non-crystalline Nb-Ba-O (cation ratio Nb:Ba = 77:23) | ML-r2SCAN meta-GGA (remark: a learned potential made the glass) | total dielectric constant (electronic + ionic): 19.8